Surrogate-model predictions for materials that may not exist

an ML model of the study of a defect (r2SCAN, against HSE06's band edges, with one trapped carrier's self-interaction removed) run on BaTa6O16 (Amm2, no. 38), Ba-site K (K_Ba) (remark: further charges may be stable) finished: mid-gap defect formation energy in the most favourable chemical-potential limit = -0.11 eV